ML-r2SCAN predicts that CaMo2O7 (space group P21) has a shear modulus of 11.5 GPa.
an ML model of the study of adsorption in HSE06+D4 (starting from r²SCAN's structures) gives the (010) face of orthorhombic lanthanum(III) selenide (La$_{2}$Se$_{3}$) (space group Fddd) an adsorption energy of S by HSE06+D4 of -0.30 eV.